# Properties predicted by machine learning for possibly hypothetical materials (not simulated directly)

According to ML-r²SCAN+rVV10, tetragonal V$_{3}$B$_{2}$(110)/rhombohedral gallium oxide (01-12) (remark: this method failed a lab check) has a work of separation (WoS) of 3.21 J m⁻².

According to ML-r2SCAN, tetragonal K$_{2}$HgSnSe$_{4}$ (I-42m) has an isotope-pure κ$_{ph}$ at room temperature, averaged over directions (BTE, r2SCAN) of 0.79 W/(m·K).

At the ML-r²SCAN+U+rVV10 level, monoclinic P$_{2}$OI$_{4}$ (C2/m) shows an E$_{form}$ of -0.29 eV/atom.

At the ML-r2SCAN level, the (010) face of orthorhombic CaYPtGa (Amm2) shows a work function of 2.75 eV.

According to ML-r²SCAN+rVV10 with HSE06 band edges, a Ru-on-Mg substitution in orthorhombic Dy$_{2}$MgS$_{4}$ (Cmc2$_{1}$) (growth conditions giving the lowest defect formation energy) (remark: further charges may be stable) has a defect formation enthalpy with the Fermi energy at midgap of 0.85 eV.

According to ML-r²SCAN+U, Bi3P6WS18O6 (C2/m) (at 300 K) has a lattice thermal conductivity κ$_{pure}$ of isotopically pure material of 0.83 W/(m·K).

According to ML-r²SCAN+rVV10, glassy S-As-Zr (15 at.% As and 6 at.% Zr, balance S) (remark: a learned potential made the glass) has a mass per unit volume of 2.61 g/cm³.

At the ML-r2SCAN level, monoclinic La$_{3}$CuBi$_{3}$SbS$_{13}$ (C2/m) (temperature: 300) shows an isotope-pure κ$_{ph}$ at room temperature, averaged over directions (BTE, r2SCAN) of 1.13 W/(m·K).

At the ML-HSE06 level, tetragonal ordered Sc$_{0.2}$In$_{0.8}$N (I4/m) shows an estimated energy gap of 1.61 eV.

According to ML-r2SCAN, hexagonal LaPt$_{4}$B (P6/mmm) has an unscreened plasma frequency of 4.00 eV.

At the ML-r2SCAN level, monoclinic Sc$_{7}$CuPt$_{4}$ (Cm) shows an unscreened plasma frequency of 2.26 eV.

At the ML-r²SCAN+rVV10 level, Ca4SbH5 (I41/amd) shows an estimated energy gap of 1.18 eV.

At the ML-r²SCAN with hybrid band edges level, Hf$_{0.5}$Zr$_{0.5}$O$_{1.45}$N$_{0.36}$/4H-SiC (remark: a learned potential made the glass; this method failed a lab check) shows an electron injection barrier of 0.05 eV.

At the ML-r2SCAN level, monoclinic SrSc$_{2}$O$_{4}$ (strontium scandate) (C2/c) shows an estimated energy gap of 4.38 eV.

At the ML-r²SCAN+rVV10 with HSE06 band edges level, a tetragonal tungsten disilicide (001)/titanium dioxide (101) [I4$_{1}$/amd] Schottky contact (remark: this method failed a lab check) shows an n-type SBH of 0.15 eV.

According to ML-r²SCAN+rVV10, amorphous Si61Co33B6 oxynitride with 50% N (remark: a learned potential made the glass) has an E$_{form}$ of -1.66 eV/atom.